Estimates, from a fitted model

# ML-estimated atomic volume Ω [Å^3]; ML-estimated volume modulus [GPa]; ML-estimated ΔH_f [eV/atom]; ML-estimated highest phonon frequency [cm^-1]; ML-estimated room-temperature thermal conductivity [W/(m K)]
CMnRu3: 12.11, 261, -0.02, 570, 13.6
DyNa₂KF₆: 15.35, 41.1, -3.6, 510, 1.67
Fe₁₀V₂Ce: 13.10, 146, -0.09, 344, 8.1
MnMg₃Eu₃Ge₂ [P6̄2m]: 24.9, 42.5, -0.52, 254, 1.62
Ba3FeGe2Br3O7: 19.83, 56, -2.4, 799, 1.70
MnFeCuO₄: 10.39, 146, -1.6, 662, 3.92
AgBP₉H₉O₂: 14.33, 16.8, -0.28, 2499, 1.31
AgNb₂NaS₆: 20.2, 58, -1.0, 426, 0.87
Tb4Br3N2: 22.1, 49.1, -1.9, 441, 8.6
CrTlK₃H₃F₁₀: 14.47, 29.2, -2.5, 1460, 0.73
ErTaNi2S6: 17.93, 70, -1.2, 417, 1.66
V₄Cu₅Mn₂H₂O₁₈: 11.50, 82, -1.7, 1471, 1.93
Zr2Te: 22.8, 98, -0.8, 217, 6.4
H4Ge6TeBr2O2: 20.4, 18.4, -0.51, 1965, 1.30
sodium manganate(VII): 14.11, 24.3, -1.4, 932, 2.72
LiIr3(BiO3)4: 12.91, 119, -1.2, 681, 1.91
Hg3O2F2: 15.12, 86, -0.9, 521, 1.45
Co₂Li₂SrGeO₇: 11.44, 87, -2.0, 791, 2.33
Pb₀.₅₅₂Cd₀.₂₇₃Sr₀.₁₆₄₅Eu₀.₀₁₀₅F₂: 15.68, 66, -2.7, 390, 0.75
Ni₂Al₂La [I4/mmm]: 17.82, 86, -0.56, 317, 18.4
PbCd₈Sm₄Li₂Rb₃: 29.9, 29.2, -0.31, 230, 4.93
C₉H₄F₈IO₂: 12.48, 9.7, -0.8, 2816, 1.32
Ba₄La₂Mo₀.₈Ru₀.₂SbO₁₂: 15.91, 108, -2.9, 783, 1.40
InAlLa [P6̄2m]: 26.5, 62, -0.56, 288, 11.5
ZrYbSi: 21.9, 81, -0.72, 297, 8.6
Hg₂Te₂S₃I₄ [P2₁/c]: 33.5, 15.8, -0.17, 380, 0.456
CsKBr₃: 40.3, 11.1, -1.7, 168, 0.56
Sn₃Cr₂As₄O₁₆: 13.62, 54, -1.7, 900, 2.33
Nd2Mn3Ag9As7: 19.31, 78, -0.37, 222, 0.95
PNiSn [P4/nmm]: 16.41, 116, -0.34, 349, 22.1
TiK₃Br₃SO₆: 21.4, 20.0, -2.0, 1135, 0.90
NbCuB: 11.57, 222, -0.45, 615, 32.3